Estimated by a model fitted to DFT

Within ML-predicted HSE06, an extra H atom between lattice sites with Zr on the Hf sublattice as its nearest neighbour in m-HfO2 is found to have a binding energy (positive if they attract) (Fermi level at the conduction band's bottom) of 0 eV.
Within surrogate HSE06, the C_Si-Ta_Si complex in 3C-SiC (space group F-43m) is found to have a binding energy with the Fermi level at mid-gap of 0.11 eV.
Within estimated HSE06, Ga occupying one Ge site next to Sc at a site normally held by Ge in rutile GeO2 (space group P42/mnm) is found to have a binding energy with the Fermi level at mid-gap of -0.41 eV.
The As_Si-Hf_Si pair in alpha-quartz SiO2 was studied in ML-predicted HSE06, where its binding energy at E_F = the conduction band's bottom equals 0.8 eV.
Within estimated HSE06, the Mg_Ga-O_i complex in wurtzite GaN (space group P63mc) is found to have a binding energy when E_F lies at mid-gap of 0.42 eV.
W on Al's site next to Zr on Al's site in θ-Al2O3 (space group C2/m) was studied in estimated HSE06, where its reaction energy gain for W_Al(-1) + Zr_Al(-1) → W_Al–Zr_Al(-2) equals 0.93 eV.
Within surrogate DFT-HSE06, a defect pair of Al incorporated on the Ga sublattice and interstitial vanadium in monoclinic Ga₂O₃ is found to have a binding energy (positive if they attract) (between neutral defects) of 0.02 eV.
Within ML-HSE06, the Be_Y substitutional defect adjacent to the H_i defect in C-type Y2O3 is found to have an energy gain upon Be_Y(-1) + H_i(+1) → Be_Y–H_i(0) of 1.19 eV.